Surrogate-model predictions

| Compound | Functional | Remark | Work of separation [J/m²] |
|---|---|---|---|
| Ti2AlC(0001)/Ti3O(10-11) stack | ML-r2SCAN+rVV10 | - | 3.66 |
| Cd(0001) on a HfC(110) substrate | ML-r2SCAN+rVV10 | this method has passed no lab check, and failed one on pairs that react | 2.51 |
| Pd3S(001)/NaInS2(10-14) stack | ML-r2SCAN+rVV10 | this method failed a lab check: work of separation | 1.28 |
| AgInO2(01-12)/Bi2O2Se(112) stack | ML-r2SCAN+rVV10 | - | 0.87 |